Estimated by a model fitted to DFT

Q: What does estimated r2SCAN+rVV10 give for NbIr$_3$ (110) [Pm$\bar{3}$m]/LuIr$_2$ (100) [Fd$\bar{3}$m]?
A: The work of separation is 4.69 J/m².

Task: estimate the estimated r2SCAN+rVV10 result for Pt (111) [Fm$\bar{3}$m]/TbZn (100) [Pm$\bar{3}$m].
Answer: work of separation 5.07 J/m²

Q: What does estimated r2SCAN+rVV10 give for Mg$_3$Sb$_2$ (10$\bar{1}$1) [P$\bar{3}$m1]/Ar (100) [Fm$\bar{3}$m]?
A: The work of separation is 0.14 J/m².

Task: estimate the estimated r2SCAN+rVV10 result for HfIr$_3$ (110) [Pm$\bar{3}$m]/ZnSe (100) [F$\bar{4}$3m] (remark: this method failed a lab check: work of separation).
Answer: work of separation 2.18 J/m²

Q: What does estimated r2SCAN+rVV10 give for YP (100) [Fm$\bar{3}$m]/Rh (100) [Fm$\bar{3}$m]?
A: The work of separation is 3.23 J/m².

Q: What does estimated r2SCAN+rVV10 give for MgCu$_2$ (111) [Fd$\bar{3}$m]/InGaAs$_2$ (100) [P$\bar{4}$m2] [zincblende (110)] (remark: this method failed a lab check: work of separation)?
A: The work of separation is 1.65 J/m².

Q: What does estimated r2SCAN+rVV10 give for GaAs (100) [F$\bar{4}$3m]/LiBr (110) [Fm$\bar{3}$m]?
A: The work of separation is 0.35 J/m².

Task: estimate the estimated r2SCAN+rVV10 result for I41/amd Mo2N(101) on P-3m1 Ni2In3(10-10).
Answer: work of separation 4.33 J/m²